- triclinic Sr2Cr3O8 (P-1, No. 2): ML-r2SCAN+U m_h* 3.5 m₀
- interface between Sb(0001) and Zr-terminated CaZrO3(010) (orthorhombic perovskite type): ML-r2SCAN+rVV10 with HSE06 band edges n-type SBH 3.02 eV
- Ca4LaGe4B7O24 (Pm): ML-r²SCAN high-frequency relative permittivity 3.16
- Bi2Y4Sb3C2 (I4/mmm): ML-r2SCAN+rVV10 estimated E_g 0.00 eV
- trigonal GaAsO4(0001)/trigonal MgBr2(0001) heterojunction: ML-r2SCAN+rVV10 with HSE06 band edges VBO (GaAsO4 relative to MgBr2) -0.99 eV
- triclinic Fe2Co4ZnGa (P1, No. 1): ML-r²SCAN ħω_p 5.52 eV
- tetragonal NiBeSi2N4 (I-4, No. 82), point defect Be_{Si}: ML-HSE (remark: further charges may be stable) (0/1+) thermodynamic transition level above the valence band edge 0.37 eV
- tetragonal Ba4As2O(001)/cubic GeTe(100) heterojunction: ML-r2SCAN+rVV10 with HSE06 band edges VBO (Ba4As2O relative to GeTe) -0.61 eV
- triclinic SrAg2Te2Se6 (P-1, No. 2): ML-r2SCAN+rVV10 electron band mass 0.44 m₀
- monoclinic Sm2(Ge4O4)3·4H2O (P2_1/c, No. 14): ML-r2SCAN+rVV10 m_h* 3.4 m₀
- ML h-BN in contact with Pd(110): ML-r2SCAN+rVV10 work per unit area to rigidly separate the interface 0.74 J m-2
- glassy 63.9SiO2-32Al2O3-4.1Sc2O3 (mol%): an ML model of a learned potential mass density 2.55 g/cm³
- trigonal Pt2TeSe4 (P-3, No. 147): ML-r²SCAN incompressibility 50.2 GPa
- monoclinic Al2Zn3Te3Se3 (Cm, No. 8): ML-r2SCAN+rVV10 incompressibility 46.0 GPa
- Pm-3m Ti3AlC(110) on Fm-3m ZrC(100): ML-r2SCAN+rVV10 (remark: this method failed a lab check) separation work 3.60 J m-2
- monoclinic Er2TiS5 (P2_1/m, No. 11): ML-r2SCAN+rVV10 m_h* 0.64 m₀
- BL Sb4Te3Se3: ML-r2SCAN+rVV10 (remark: this method failed a lab check) interfacial work of separation 0.310 J m-2
- orthorhombic K2GeP2 (Ibam, No. 72): ML-r2SCAN+rVV10 electron band mass 1.28 m₀
- bilayer Os2BiTe2: ML-r2SCAN+rVV10 (remark: this method failed a lab check) interfacial work of separation 0.467 J m-2
- TlH2SBr (Pmma): ML-r2SCAN+rVV10 heat of formation -0.49 eV atom⁻¹
- tetragonal Sc2In2N3 (P4/mmm, No. 123): ML-r2SCAN, quasi-harmonic to first order direction-averaged linear expansion coefficient α_L(300 K) computed with the r2SCAN functional 11.4 ×10⁻⁶ K⁻¹
- KRbCo2Ni2Rh8 (C222): ML-r2SCANh heat of formation 0.10 eV atom⁻¹
- interface of Zn0.3125Cd0.6875Te with Hg0.6875Zn0.3125Te, coherently strained to (110)-oriented In0.5Ga0.5Sb: ML-HSE06 with spin–orbit coupling (remark: this method failed a lab check) CBO (Hg0.6875Zn0.3125Te relative to Zn0.3125Cd0.6875Te) -0.78 eV
- WMoTeSe3 (Pmn21): ML-r2SCAN+rVV10 rigidity modulus 33.2 GPa
- P-3m1 CaMg2As2(0001) on R-3m RbHoSe2(10-14): ML-r2SCAN+rVV10 with HSE06 band edges (remark: 4f levels left out) VBO (CaMg2As2 relative to RbHoSe2) 1.20 eV
- tetragonal Ca7Ti2VAsO16(0 0 1) (I4_1/a, No. 88), from the bulk band edges: ML-r²SCAN ionization energy 5.29 eV
- rhombohedral HfVO3 (R-3, No. 148), point defect v_{V}: ML-HSE (remark: further charges may be stable) (0/1+) thermodynamic transition level above the valence band edge 0.53 eV
- Na(110) on CdF2(110) (fluorite structure): ML-r2SCAN+rVV10 with HSE06 band edges n-type SBH -0.22 eV
- stack with a mixed oxide of lanthanum (50%) and niobium (50%) between amorphous SiO2 and amorphous HfO2 at a coverage of 10.9×10¹⁴ cations/cm²: ML-r²SCAN (remark: a learned potential made the glass; this method failed a lab check; the HfO2 is largely crystalline) threshold voltage shift -0.374 V
- orthorhombic Cd2O(CO3) (P2_12_12_1, No. 19): ML-r²SCAN electron band mass 0.41 m₀
- glassy Ge23Si13As10Te46Se8: ML-r2SCAN+D3 (remark: a learned potential made the glass) estimated E_g (without band tails) 1.13 eV
- tetragonal LaPdAuAl2 (P4/nmm, No. 129): ML-r²SCAN ħω_p 4.37 eV